Q: What does ML-DFT-PBEsol give for In4CuNi10Pd9 (P4/nmm, #129)?
A: The electron-phonon resistivity at 300 K is 9 μΩ-cm.

Task: estimate the ML-DFT (r2SCAN) result for the (041) face of PbZrO3 (Pbam, #55).
Answer: surface energy γ 0.9 J/m^2